ML-r2SCAN with HSE06 band edges predicts that the CoAl/Si(100) interface, with Li segregated at the interface (remark: this method failed a lab check) has an n-type Schottky barrier height of 0.44 eV. ML-r2SCAN with HSE06 band edges gives the PdSn3/c-BN(001) interface (remark: this method failed a lab check) an n-type Schottky barrier height of 3.29 eV. ML-DFT (r2SCAN) gives BaTa3 deposited on a-HfSiO4 (remark: a learned potential made the glass; this method failed a lab check) an effective gate work function φm,eff of 3.63 eV. ML-DFT (r2SCAN) predicts that tetragonal intermetallic TiMnCu14 [#123] has a formation energy per atom of 0.00 eV per atom. ML-DFT (r2SCAN) predicts that amorphous Ni51B49 (remark: a learned potential made the glass) has an energy of formation of -0.10 eV per atom. ML-r2SCAN with HSE06 band edges gives a substitutional Li impurity at the Mg site (Li(Mg)) in rhombohedral Ca2MgC6O6N6 [#148] (remark: further charges may be stable) a trap level Et − Ev (-/0) of 1.27 eV. ML-r2SCAN with HSE06 band edges gives the LaIr5/Si(110) interface (remark: this method failed a lab check) an n-type Schottky barrier height of 0.58 eV. ML-DFT (r2SCAN) predicts that triclinic C10H13NO4 (201) [#2] has a specific surface energy of 0.12 J/m².